Predictions of a model fitted to DFT for known or invented materials:

[ML-r2SCAN+U] NiGeSi2O7 [P1]: E_ZPE = 92 meV atom⁻¹
[ML-r2SCAN+rVV10] SrBaTeS [R3m, #160]: E_ZPE = 21.5 meV atom⁻¹
[ML-r2SCAN meta-GGA] YSeO₃Cl [P2₁/c, #14]: E_ZPE = 58.5 meV atom⁻¹
[ML-r2SCAN meta-GGA] MgSiSbP [I212121]: E_ZPE = 43.6 meV atom⁻¹
[ML-r2SCAN meta-GGA] Sc₈Br [P6̄2m, #189]: E_ZPE = 30.6 meV atom⁻¹
[ML-r2SCAN+rVV10] CsC10N4F4S4Cl2 [P-1]: E_ZPE = 104 meV atom⁻¹
[ML-r2SCAN meta-GGA] Pd₂Cu₇GaY₂ [Fm3̄m, #225]: E_ZPE = 26.9 meV atom⁻¹
[ML-r2SCAN meta-GGA] RbY(SeO4)2 [I-4]: E_ZPE = 70.8 meV atom⁻¹